Machine-learning estimates, not calculations

Formula, Functional, Remark, Work of separation [J/m2]
Pm-3m LiTl(100) on Pm-3m CoAl(100), surrogate r2SCAN+rVV10, -, 2.92
tetragonal ZnSiAs2(110)/cubic RbBr(110) interface, surrogate r2SCAN+rVV10, -, 0.26
cubic CaO(100)/tetragonal K2PdCl4(001) interface, surrogate r2SCAN+rVV10, -, 0.4
Na(110) on PdSi(011), surrogate r2SCAN+rVV10, "this method has passed no lab check, and failed one on pairs that react", 1.57
SiO2(100) [P41212]/monoclinic MgWO4(010) interface, surrogate r2SCAN+rVV10, -, 1.81
P4/mcc NbTe4(100) on Pm-3m LaMg(110), surrogate r2SCAN+rVV10, -, 1.95
Y(0001) on Mg-terminated KMgF3(001), surrogate r2SCAN+rVV10, this method failed a lab check: a work of adhesion's change between two substrates, 0.64
I4/mmm Ca4As2O(001) on Fm-3m SrSe(100), surrogate r2SCAN+rVV10, -, 1.19
Fm-3m YH2(111) on Im-3m Cs(110), surrogate r2SCAN+rVV10, -, 0.36
I-42m Cu2CdSnTe4(001) on Pnnm OsAs2(101), surrogate r2SCAN+rVV10, -, 1.31
WC-type ZrTe(10-10)/tetragonal CuInS2(101) interface, surrogate r2SCAN+rVV10, this method failed a lab check: work of separation, 0.32
Zr(0001) on V-terminated V2AlC(0001), surrogate r2SCAN+rVV10, "this method has passed no lab check, and failed one on pairs that react", 4.36
cubic FeRh(111)/L12 VIr3(110) interface, surrogate r2SCAN+rVV10, -, 5.62
P63/mmc Lu(10-10) on I4/mmm TiAl3(112), surrogate r2SCAN+rVV10, -, 2.77
Pnma FeB(210) on Fm-3m NiO(100), surrogate r2SCAN+rVV10, this method failed a lab check: work of separation, 1.23
Pn-3m SiC2N4(100) on Fm-3m K2O(110), surrogate r2SCAN+rVV10, -, 1.06
InSe(0001) [P63/mmc]/rhombohedral LaAlO3(0001) interface, surrogate r2SCAN+rVV10, -, 0.28
Rh(001) on Ti2N(110), surrogate r2SCAN+rVV10, "this method has passed no lab check, and failed one on pairs that react", 4.89
cubic Si(110)/orthorhombic AlInN2(100) [wurtzite (11-20)] interface, surrogate r2SCAN+rVV10, -, 2.5
cubic LaRu2(111)/hexagonal Mg(0001) interface, surrogate r2SCAN+rVV10, -, 1.63
tetragonal Pd4S(110)/cubic Cu3VS4(110) interface, surrogate r2SCAN+rVV10, this method failed a lab check: work of separation, 1.93
C15 MgCu2(111)/hexagonal TaB2(0001) interface, surrogate r2SCAN+rVV10, -, 4.02
tetragonal ZnP2(001)/tetragonal CaO2(001) interface, surrogate r2SCAN+rVV10, -, 0.56
trigonal Ti6O(0001)/β-Ta2N(0001) interface, surrogate r2SCAN+rVV10, -, 6.56
rhombohedral ZnTiO3(0001)/cubic InAs(111)A interface, surrogate r2SCAN+rVV10, -, 0.91
P63/mmc Ta3AlC2(0001) on Fm-3m Li2S(110), surrogate r2SCAN+rVV10, this method failed a lab check: work of separation, 1.46
tetragonal Hf5Te4(100)/orthorhombic Y3Ge5(010) interface, surrogate r2SCAN+rVV10, -, 1.22
β-PbF2(110)/pyrite-type PtAs2(110) interface, surrogate r2SCAN+rVV10, -, 0.56
antiperovskite K3AuO(110)/cubic RbGeI3(110) interface, surrogate r2SCAN+rVV10, -, 0.22
Fm-3m HfN(100) on P42/mnm GeO2(100), surrogate r2SCAN+rVV10, this method failed a lab check: work of separation, 3.06
hexagonal Ho(0001)/cubic SrTl(111) interface, surrogate r2SCAN+rVV10, -, 1.82
I4/mmm Na4OI2(001) on P4/nmm SrHCl(001), surrogate r2SCAN+rVV10, -, 0.17